Estimates for ideal, clean interfaces

Crystal  Method  Remark  Ideal work of separation [J/m^2]
K₃OI(100) [Pm-3m] on B₆O(01-12) [R-3m]  ML-estimated r2SCAN+rVV10  -  2.4
TaGe₂(0001) [P6₂22] on Bi₄Te₃(10-14) [R-3m]  ML-estimated r2SCAN+rVV10  this method failed a lab check: work of separation  1.2
P63/mmc Zn(0001) on P63/mmc K3Sb(0001)  ML-estimated r2SCAN+rVV10  this method failed a lab check: work of separation  0.6
Sr₂NI(10-14) [R-3m] on LaScO₃(111) [Pnma]  ML-estimated r2SCAN+rVV10  -  1
LaCrO₃(001) [Pnma] on InGaP₂(112) [P-4m2] [zincblende (110)]  ML-estimated r2SCAN+rVV10  -  1.6
P63/mmc Hf(0001) on R-3m PdCoO2(01-15)  ML-estimated r2SCAN+rVV10  -  5
Pm-3m LuPd(110) on I-42d SiO2(101)  ML-estimated r2SCAN+rVV10  this method failed a lab check: work of separation  2.9
MoN(10-10) [P6₃mc] on Cu₂ZnGeSe₄(001) [I-42m]  ML-estimated r2SCAN+rVV10  this method failed a lab check: work of separation  1.3
ZrAl₃(001) [I4/mmm] on RbTbSe₂(10-11) [R-3m]  ML-estimated r2SCAN+rVV10  this method failed a lab check: work of separation  0.6
ZnGa₂S₄(100) [I-4] on SrO(100) [Fm-3m]  ML-estimated r2SCAN+rVV10  -  0.4
Co₂MnGe(110) [Fm-3m] on BaNbO₃(100) [Pm-3m]  ML-estimated r2SCAN+rVV10  -  2.3
Sr₂NI(0001) [R-3m] on TbVO₄(100) [I4₁/amd]  ML-estimated r2SCAN+rVV10  -  0.2
RuB₂(100) [Pmmn] on NbAu₂(10-10) [P6/mmm]  ML-estimated r2SCAN+rVV10  -  5.2
NbB₂(10-11) [P6/mmm] on Cs₂HgO₂(101) [I4/mmm]  ML-estimated r2SCAN+rVV10  this method failed a lab check: work of separation  0.4
GeS(100) [Pnma] on SrGeTeO₆(11-20) [P312]  ML-estimated r2SCAN+rVV10  -  1.1
Mo₃Ga(111) [Pm-3n] on Zr₅Te₆(10-10) [P-3m1]  ML-estimated r2SCAN+rVV10  -  2.7
Pd₇Se₄(010) [P2₁2₁2] on IrSi(011) [Pnma]  ML-estimated r2SCAN+rVV10  -  2.6
Na₂O(111) [Fm-3m] on NdNbO₄(22-1) [C2/c]  ML-estimated r2SCAN+rVV10  -  1
Ir(111) on LaInO3(001) (orthorhombic perovskite structure)  ML-estimated r2SCAN+rVV10  this method failed a lab check: a work of adhesion's change between two substrates  1.9
TaSe₃(001) [P2₁/m] on LuPd(110) [Pm-3m]  ML-estimated r2SCAN+rVV10  -  2
NbRuSb(110) [F-43m] on SnF₃(111) [Fm-3m]  ML-estimated r2SCAN+rVV10  -  1.2
AgAlS₂(101) [I-42d] on RbO(001) [Immm]  ML-estimated r2SCAN+rVV10  -  0.4
CaMoO₄(001) [I4₁/a] on HfO₂(001) [Pbca]  ML-estimated r2SCAN+rVV10  -  1.6
P63/mmc Zr2InN(0001) on P42/mnm CoGa3(111)  ML-estimated r2SCAN+rVV10  -  3.6
Im-3m Ra(110) on Fm-3m LiBr(100)  ML-estimated r2SCAN+rVV10  this method failed a lab check: work of separation  0.3
Pm-3m TiTc(100) on Pnma Ca2Si(100)  ML-estimated r2SCAN+rVV10  this method failed a lab check: work of separation  2.2
ScPt(110) [Pm-3m] on BaAg₂(112) [Imma]  ML-estimated r2SCAN+rVV10  -  1.6
Ga₂O₃(0001) [R-3c] on RuSb₂(110) [Pnnm]  ML-estimated r2SCAN+rVV10  -  0.8
Pd(111) on MgF2(110) (rutile structure)  ML-estimated r2SCAN+rVV10  this method failed a lab check: a work of adhesion's change between two substrates  0.6
MgCl₂(0001) [P-3m1] on AuI(001) [P4₂/ncm]  ML-estimated r2SCAN+rVV10  -  0.2
TiB₂(10-11) [P6/mmm] on VP(10-10) [P6₃/mmc]  ML-estimated r2SCAN+rVV10  -  2.8
P41212 TeO2(100) on Pnnm FeSe2(001)  ML-estimated r2SCAN+rVV10  -  0.5